Machine-learning estimates, not calculations

We ran surrogate r²SCAN on Sc interstitial migration in ordered crystalline IGZO (space group P2/m) (1+ charge state) and found that its migration barrier is 1.19 eV.